Estimates, from a fitted model

# ML-estimated work function φ [eV]; ML-estimated formation enthalpy [eV/atom]; ML-estimated mean atomic volume [Å³/atom]; ML-estimated Debye temperature [kelvin]; ML-estimated highest phonon frequency [cm⁻¹]
AuS2: 5.48, -0.02, 21, 194, 420
Na4Sr2Mn2Ge5Se16: 4.67, -0.91, 27, 191, 320
Au3ScS3: 5.09, -0.71, 20, 170, 360
TlBi0.2Sb0.8Te2: 4.77, -0.23, 33, 162, 120
Rb0.99Cs0.01BrF6 (R-3m): 5.97, -1.48, 16.3, 187, 560
CoNiNb4O12: 5.25, -2.54, 11.2, 513, 860
ZrS0.6Se1.4 (P-3m1): 5.29, -1.59, 24, 232, 310
TiSi4: 4.60, -0.36, 14.7, 686, 440